Estimated by a model fitted to DFT

At the surrogate r2SCAN+rVV10 level, the Pb(111)–CeO2(111) (fluorite type) interface (remark: this method failed a lab check: a work of adhesion's change between two substrates) shows a work of separation of 0.69 J/m².